Estimates for ideal, clean interfaces

formula  functional  remark  work of interfacial separation [J m⁻²]
Fm-3m Ag(100)/I-42d ZnGeP2(100)  surrogate r2SCAN+rVV10  this method failed a lab check: work of separation  1.24
Cmmm Ta5B6(010)/Pm-3m YMg(110)  surrogate r2SCAN+rVV10  -  3.67
Fm-3m Yb(110) on Pnma SrRuO3(010)  surrogate r2SCAN+rVV10  -  4.26
Fm-3m RbI(110)/P2/c ScTaO4(110)  surrogate r2SCAN+rVV10  -  0.59